Estimated by a model fitted to DFT

ML-r2SCAN+rVV10 run on Pm-3m FeNi3(111) on Pnma GeS(100) (remark: this method failed a lab check: work of separation) finished: work of separation (WoS) = 1.64 J m⁻²
ML-r2SCAN+rVV10 run on CuSe2(010)/GeSb2Te4(0001) (remark: this method failed a lab check: work of separation) finished: work of separation (WoS) = 0.32 J m⁻²
ML-r2SCAN+rVV10 run on Zr2InN(0001)/tetragonal BaTiO3(100) (remark: this method failed a lab check: work of separation) finished: work of separation (WoS) = 3.34 J m⁻²
ML-r2SCAN+rVV10 run on Bi(01-12)/Li2S(111) (remark: this method failed a lab check: work of separation) finished: work of separation (WoS) = 0.25 J m⁻²